Surrogate-model predictions

SrTiO3 (strontium titanate) (space group I4/mcm, #140), interstitial aluminum (Al_i) diffusion, tetragonal, +1 charge state
functional: surrogate r2SCAN
migration barrier: 1.24 eV

GaN (gallium nitride), gallium-vacancy-assisted migration of gallium-site cadmium, -4 charge state
functional: ML-HSE06
migration barrier: 2.26 eV

WSe2 (space group P63/mmc), Mo migration by the interstitial mechanism, bulk 2H, charge 0
functional: ML-predicted r2SCAN
migration barrier: 1.51 eV

SiC (space group P63mc), S migration by the vacancy mechanism, 4H, on Si's site, paired with a vacancy of Si, charge 0
functional: surrogate r2SCAN
migration barrier: 5.16 eV

Si2N2O (disilicon dinitride oxide) (space group Cmc2_1, #36), interstitial platinum (Pt_i) diffusion, orthorhombic, +1 charge state
functional: estimated r2SCAN
migration barrier: 0.65 eV

TiO2 (titanium dioxide) (space group I4_1/amd, #141), interstitial manganese (Mn_i) diffusion, anatase, +2 charge state
functional: ML-HSE06
migration barrier: 0.83 eV

ZnSe (space group F-43m), Mn migration by the interstitial mechanism, zinc-blende, charge +2
functional: ML-predicted r2SCAN
migration barrier: 0.57 eV

CdTe (cadmium telluride), cadmium-vacancy-assisted migration of cadmium-site strontium, -2 charge state
functional: ML-HSE06
migration barrier: 1.47 eV